iron aluminum molybdenum oxide (Fe2AlMoO6) in R3 was studied in ML-hybrid DFT (HSE06), where its predicted electronic band gap equals 1.61 eV. indium gallium oxide (InGa3O6) in Cm was studied in ML-HSE06 with spin-orbit coupling where it matters, over all directions, where its conduction-band effective mass equals 0.269 m_e. S-As-Ga-Co glass (17 at.% As, 7 at.% Ga and 6 at.% Co, balance S) was studied in ML-r²SCAN+rVV10 (remark: a learned potential made the glass), where its elastic modulus (E) equals 17.7 GPa. Within ML-r²SCAN+rVV10, TiRu(100) on top of BiScO3(010) (remark: this method failed a lab check) is found to have a W_sep of 3.61 J/m2. Within ML-DFT (r2SCAN), VPd3 on AlGaAs2(001) is found to have an interfacial energy per unit area (γ_int) of 0.27 J/m2. mercury zirconium iodide (HgZrI2) in R3m (evaluated at temperature T = 300 K) was studied in ML-r²SCAN+rVV10, where its lattice thermal conductivity without isotope scattering equals 1.92 W/(m·K). Within ML-DFT (r2SCAN), strontium neodymium gallium telluride (Sr3Nd4Ga2Te12) in Cmcm is found to have an isotropic average of the lattice thermal conductivity tensor at room temperature without isotopic disorder (phonon Boltzmann equation, r2SCAN meta-GGA) of 0.64 W/(m·K). Within ML-r²SCANh, Al3CsP6O20 in Aea2 is found to have a predicted electronic band gap of 7.19 eV. CoGa3 on BAs(110) was studied in ML-r²SCAN with HSE06 band edges (remark: this method failed a lab check), where its Schottky barrier height for electrons equals 1.55 eV. Within ML-r²SCAN+rVV10, C2/m TaAs2(20-1) on Pmc21 AlInN2(100) [wurtzite (11-20)] (remark: this method failed a lab check) is found to have a W_sep of 1.71 J/m2. Within ML-RPBE, the (012) surface of Lu2In3P5 in Pm is found to have a surface formation energy of 0.52 J/m2. Within ML-DFT (r2SCAN), In4ZnBe3K4F24 in P2221 is found to have a conduction-band effective mass of 0.70 m_e. HfF4 in P-1 was studied in ML-DFT (r2SCAN), where its mh* equals 6.4 m_e. NiAl(110) on BaF2(111) (fluorite structure) was studied in ML-r²SCAN+rVV10 (remark: this method failed a lab check), where its W_sep equals 0.58 J/m2. Within ML-r²SCAN+rVV10 with HSE06 band edges, Rh(111) on Na2O(110) (antifluorite structure) is found to have a Schottky barrier height for electrons of 1.14 eV. the interface between Nb3In and ZnS(001) was studied in ML-DFT (r2SCAN), where its interfacial energy per unit area (γ_int) equals 0.36 J/m2. Within ML-DFT (r2SCAN), ZrTi2Nb6 in C2/m is found to have a plasma energy of 4.26 eV. the interface of In0.25Al0.75Sb with In0.1875Al0.375Ga0.4375Sb, coherently strained to (001)-oriented InAs was studied in ML-HSE06 + SOC (remark: this method failed a lab check), where its valence band offset of In0.25Al0.75Sb with respect to In0.1875Al0.375Ga0.4375Sb equals -0.15 eV. Y and Mg on each other's sites in YMg3N3 in Pnma (charge: 0) was studied in ML-DFT (r2SCAN), where its energy cost of swapping two nearby atoms equals 1.53 eV. Tc3Mo in Immm was studied in ML-DFT (r2SCAN), where its electrical resistivity at 300 K equals 16.3 uOhm cm. AgNi3Ge2TeO11(0 1 0) surface in P-1 (from the bulk band edges) was studied in ML-r²SCAN+U, where its ionisation energy equals 6.43 eV. Within ML-hybrid DFT (HSE06), nickel titanium tin oxide (Ni4TiSnO8) in F-43m is found to have a modulus of elasticity in shear of 69 GPa. Within ML-r²SCAN with HSE06 band edges, a chlorine atom occupying an oxygen lattice site (Cl_O) in calcium osmium oxide (Ca2OsO6) in P42/mnm (remark: further charges may be stable) is found to have a trap level Et − Ev (+/0) of 1.62 eV. Sr3Au2In4 intermetallic in I4/mmm was studied in ML-DFT (r2SCAN), where its plasma energy equals 3.91 eV. the interface between YSb and BAs(001) was studied in ML-DFT (r2SCAN), where its interfacial energy per unit area (γ_int) equals 0.54 J/m2. GaMg2SbTe2(11-20) surface in P3m1 was studied in ML-r²SCAN+rVV10, where its ionisation energy equals 5.23 eV. Within ML-hybrid DFT (HSE06), RhAuGa3 intermetallic in P3m1 is found to have a predicted electronic band gap of 0.00 eV. Within ML-r²SCAN on a learned potential's paths, terbium vacancy migration in weberite-type NbTb3O7 (ion charge: 2, path: the easiest) is found to have a migration barrier Em of 2.27 eV. TcIn2SbO8 in R3m was studied in ML-r²SCAN+U and HSE06, where its static k value equals 16.8. The (3 1 1) surface of HfPd2 intermetallic in Fddd was studied in ML-DFT (r2SCAN), where its adsorption energy E_ads of F at the r2SCAN level equals -2.40 eV. Within ML-r²SCAN+rVV10 with HSE06 band edges, Ir(100) on top of InSe(0001) (P63/mmc) (remark: this method failed a lab check) is found to have a Schottky barrier height for electrons of 0.29 eV. nickel zinc gallium germanide (Ni4Zn2GaGe) in P4/mmm was studied in ML-DFT (r2SCAN), where its ΔEf equals -0.27 eV/atom.